Rough figures, taken from calculations and perturbed at random

approximate DFT-HSE06 predicts that a V<sub>Si</sub> center in zinc-blende Si<sub>0.5</sub>Ge<sub>0.5</sub> (F-43m) (ordered arrangement of the alloy atoms) has a (-1/-2) defect level above the top of the valence band of 1.04 eV.
approximate DFT-HSE06 predicts that Ni<sub>i</sub>–P<sub>Si</sub> in diamond cubic silicon has a binding energy E<sub>b</sub> (neutral pair from neutral constituents, energy released on pairing) of 0.22 eV.
approximate DFT-HSE06 gives Zr<sub>Al</sub>–B<sub>Al</sub> in wurtzite aluminum nitride (P6<sub>3</sub>mc) (remark: some electrons of B_Al–Zr_Al(-2) may be the host's own) a binding energy E<sub>b</sub> (B<sub>Al</sub><sup>0</sup> + Zr<sub>Al</sub><sup>-1</sup> + e⁻ ⇌ (B<sub>Al</sub>–Zr<sub>Al</sub>)<sup>-2</sup>, energy released on pairing) of 0.96 eV.
approximate DFT-HSE06 predicts that As migration by the vacancy mechanism in GaN (P63mc) (wurtzite, on N's site, paired with a vacancy of N, charge +1) has a 3D migration barrier of 4.4 eV.
approximate DFT-HSE06 predicts that Ti<sub>Si</sub>–Si<sub>C</sub> in 4H-silicon carbide has a binding energy E<sub>b</sub> (p-type limit, E<sub>F</sub> = E<sub>v</sub>, energy released on pairing) of 1.53 eV.
approximate DFT-HSE06 gives P<sub>Si</sub>–C<sub>N</sub> in sinoite (disilicon dinitride oxide) a binding energy E<sub>b</sub> (C<sub>N</sub><sup>-1</sup> + P<sub>Si</sub><sup>+1</sup> ⇌ (C<sub>N</sub>–P<sub>Si</sub>)<sup>0</sup>, energy released on pairing) of 1.56 eV.
approximate DFT-HSE06 predicts that V<sub>Hf</sub>–Sn<sub>Hf</sub> in baddeleyite-type hafnium oxide (remark: the host may rearrange around Sn_Hf–v_Hf(0); Sn_Hf–v_Hf can rearrange into a lower defect; the host may rearrange around v_Hf(0)) has a binding energy E<sub>b</sub> (Sn<sub>Hf</sub><sup>0</sup> + V<sub>Hf</sub><sup>0</sup> ⇌ (Sn<sub>Hf</sub>–V<sub>Hf</sub>)<sup>0</sup>, energy released on pairing) of -0.57 eV.
approximate DFT-HSE06 gives V<sub>S</sub>–Ti<sub>Mo</sub> in 2H-molybdenum disulfide (P6<sub>3</sub>/mmc) a binding energy E<sub>b</sub> (Ti<sub>Mo</sub><sup>-1</sup> + V<sub>S</sub><sup>0</sup> ⇌ (Ti<sub>Mo</sub>–V<sub>S</sub>)<sup>-1</sup>, energy released on pairing) of 0.71 eV.
approximate DFT-HSE06 gives O<sub>S</sub>–C<sub>S</sub> in tungstenite (tungsten disulfide) (P6<sub>3</sub>/mmc) (remark: C_S–O_S(-1) has its parts in two layers) a binding energy E<sub>b</sub> (C<sub>S</sub><sup>-1</sup> + O<sub>S</sub><sup>0</sup> ⇌ (C<sub>S</sub>–O<sub>S</sub>)<sup>-1</sup>, energy released on pairing) of 0.03 eV.
approximate DFT-HSE06 gives Si<sub>B</sub>–Si<sub>B</sub> in cubic boron arsenide a (+1/0) defect level above the top of the valence band of 1.55 eV.
approximate DFT-HSE06 gives V<sub>Ga</sub>–Zn<sub>Ga</sub> in zinc-blende gallium phosphide (remark: Zn_Ga–v_Ga(0) can rearrange into a lower defect; the host may rearrange around Zn_Ga–v_Ga(0); Zn_Ga–v_Ga can rearrange into a lower defect; v_Ga can rearrange into a lower defect) a binding energy E<sub>b</sub> (neutral pair from neutral constituents, energy released on pairing) of 0.67 eV.
approximate DFT-r2SCAN predicts that diffusion of interstitial S in rhombohedral lanthanum aluminate (R-3c) (doubly positive) has a migration barrier E<sub>m</sub> in the [1 2 -1] direction of 1.64 eV.
approximate DFT-HSE06 gives Cu<sub>i</sub>–N<sub>O</sub> in alpha-alumina a (+3/+2) defect level above the top of the valence band of 0.89 eV.
approximate DFT-HSE06 predicts that diffusion of interstitial Zr in diamond-cubic carbon (Fd-3m) (net charge 0) (remark: r2SCAN's barrier changed by +0.37 eV from the smaller supercell to the larger, so it may not be converged in the cell's size) has a 3D migration barrier of 2.96 eV.
approximate DFT-HSE06 predicts that Be on Ga's site next to a vacancy of Ga in zinc-blende GaSb (F-43m) has a binding energy E<sub>b</sub> (Be<sub>Ga</sub><sup>-1</sup> + V<sub>Ga</sub><sup>-2</sup> ⇌ (Be<sub>Ga</sub>–V<sub>Ga</sub>)<sup>-3</sup>, energy released on pairing) of -0.58 eV.
approximate DFT-HSE06 gives Mg<sub>Ga</sub>–Fe<sub>Ga</sub> in monoclinic gallium oxide a binding energy E<sub>b</sub> (Fe<sub>Ga</sub><sup>+1</sup> + Mg<sub>Ga</sub><sup>0</sup> ⇌ (Fe<sub>Ga</sub>–Mg<sub>Ga</sub>)<sup>+1</sup>, energy released on pairing) of 0.52 eV.
approximate DFT-HSE06 gives Sr<sub>La</sub>–Si<sub>La</sub> in A-lanthanum oxide a (0/-2) defect level above the top of the valence band of 4.36 eV.
approximate DFT-HSE06 predicts that Cl<sub>Se</sub>–Cl<sub>Se</sub> in zinc-blende ZnSe (F-43m) (remark: the host may rearrange around Cl_Se–Cl_Se(0)) has a (+2/0) defect level above the top of the valence band of 2.23 eV.
approximate DFT-HSE06 gives Sr<sub>Hf</sub>–Al<sub>Hf</sub> in monoclinic ordered Hf<sub>0.5</sub>Zr<sub>0.5</sub>O<sub>2</sub> (Pc) (ordered arrangement of the alloy atoms) (remark: the host may rearrange around Al_Hf–Sr_Hf(-1)) a (-1/-3) defect level below the bottom of the conduction band of 3.93 eV.
approximate DFT-HSE06 gives Si<sub>N</sub>–Mg<sub>Si</sub> in β-silicon nitride (P6<sub>3</sub>/m) a (-1/-2) defect level above the top of the valence band of 3.98 eV.
approximate DFT-HSE06 gives Nb<sub>Zr</sub>–La<sub>Zr</sub> in monoclinic zirconia a binding energy E<sub>b</sub> (La<sub>Zr</sub><sup>-1</sup> + Nb<sub>Zr</sub><sup>-1</sup> ⇌ (La<sub>Zr</sub>–Nb<sub>Zr</sub>)<sup>-2</sup>, energy released on pairing) of 0.03 eV.
approximate DFT-r2SCAN gives the Zn–vacancy pair moving on the W sublattice in bcc tungsten (Im-3m) a 3D migration barrier of 2.45 eV.
approximate DFT-HSE06 gives F<sub>i</sub>–Zr<sub>In</sub> in cubic indium oxide (remark: F_i can rearrange into a lower defect) a binding energy E<sub>b</sub> (Zr<sub>In</sub><sup>+1</sup> + F<sub>i</sub><sup>-1</sup> ⇌ (Zr<sub>In</sub>–F<sub>i</sub>)<sup>0</sup>, energy released on pairing) of 0.66 eV.
approximate DFT-HSE06 predicts that H<sub>i</sub>–N<sub>O</sub> in quartz (silica) (P3<sub>2</sub>21) has a binding energy E<sub>b</sub> (p-type limit, E<sub>F</sub> = E<sub>v</sub>, energy released on pairing) of 0.06 eV.